Approximate values from a learned model for known or invented materials (not first-principles results):

With ML-DFT-r2SCAN, we obtain for aluminum dissolved at low concentration in Nb an enthalpy of solution from the pure element of -0.75 eV.
Calculations on palladium dissolved at low concentration in W with ML-DFT-r2SCAN yield an enthalpy of solution from the pure element of 1.48 eV.